Surrogate-model predictions

We ran ML-HSE06 on a complex of Lu in place of one Hf atom and Lu replacing a Hf atom in polar orthorhombic HfO2 and found that its reaction energy gain for Lu_Hf(+1) + Lu_Hf(+1) → Lu_Hf–Lu_Hf(+2) is 0.69 eV.

When the first-neighbour pair formed by an empty Ga lattice site and substitutional Na on the Ga site in InGaZnO4 (P2/m) (an ordered alloy) is calculated with surrogate HSE06, the binding energy (attraction positive) for Na_Ga(0) + v_Ga(0) → Na_Ga–v_Ga(0) is 1.94 eV.

We ran ML-predicted HSE06 on interstitial K next to interstitial K in beta-Ga2O3 (C2/m) and found that its binding energy (positive if they attract) (K_i(+1) + K_i(+1) → K_i–K_i(+2)) is -0.24 eV.

We ran estimated HSE06 on one Ni atom in an interstitial position with Mg substituting for Al as its nearest neighbour in α-Al2O3 and found that its binding energy (positive if they attract) (between neutral defects) is 4.42 eV.

We ran ML-predicted HSE06 on La on Si's site next to interstitial H in 3C-SiC and found that its binding energy for La_Si(-1) + H_i(+1) → La_Si–H_i(0) is 1.81 eV.

We ran ML-HSE06 on an extra, interstitial Li atom beside In on the Zr site in monoclinic ZrO2 (P21/c) and found that its energy lowering upon pairing, In_Zr(0) + Li_i(+1) → In_Zr–Li_i(+1) is 0.26 eV.

We ran ML-HSE06 on In on Hf's site next to W on Hf's site in HfZrO4 (Pc) (an ordered alloy) and found that its binding energy (positive if they attract) (In_Hf(-1) + W_Hf(-1) → In_Hf–W_Hf(-2)) is -0.09 eV.

We ran surrogate HSE06 on the nearest-neighbour pair of H at an interstitial site and Hf at a site normally held by Ga in wurtzite GaN (P63mc) and found that its binding energy when E_F lies at mid-gap is -0.27 eV.

When Ga in place of one In atom paired with a Be interstitial in bixbyite In2O3 is calculated with ML-predicted HSE06, the neutral-state association energy is 0.4 eV.

When B on Mg's site next to I on O's site in MgO (Fm-3m) is calculated with surrogate HSE06, the binding energy (positive if they attract) (B_Mg(+1) + I_O(+3) → B_Mg–I_O(+4)) is 1.25 eV.

We ran estimated HSE06 on the 1NN complex of the Na interstitial with the P-on-Zn substitution in zincite (ZnO) and found that its neutral binding energy is -0.33 eV.

When Na on Ge's site next to Se on O's site in quartz-type GeO2 is calculated with ML-predicted HSE06, the fixed-charge binding energy (q = +1) is 4.93 eV.